La4Y3Cu [Pmm2] by ML-r²SCAN => elastic constant (C11) 56 GPa
ThTiO4 [I41/a] by ML-r²SCAN => elastic constant (C11) 278 GPa
PtSi₃ [#107] by ML-r²SCAN => elastic constant (C11) 203 GPa
Ti2MnIn2SnAl2 [P-4m2] by ML-r²SCAN => elastic constant (C11) 159 GPa
Ir₃SZn₄ [#166] by ML-r²SCAN => elastic constant (C11) 290 GPa
Zr₂NbRu₉C₂ [#38] by ML-r²SCAN => elastic constant (C11) 485 GPa
ZnScGaTe₂O₂ [#5] by ML-r2SCAN+rVV10 => elastic constant (C11) 112 GPa
Hf₇ZnSn₂O₁₈ [#143] by ML-r²SCAN => elastic constant (C11) 305 GPa
ScTaNbIr₂ [#8] by ML-r²SCAN => elastic constant (C11) 307 GPa
BaNi₂F₆ [#162] by ML-r2SCAN+U => elastic constant (C11) 107 GPa
V₂Rh₃Ge [#65] by ML-r²SCAN => elastic constant (C11) 349 GPa
Y8SnAs4S3 [R-3m] by ML-r²SCAN => elastic constant (C11) 151 GPa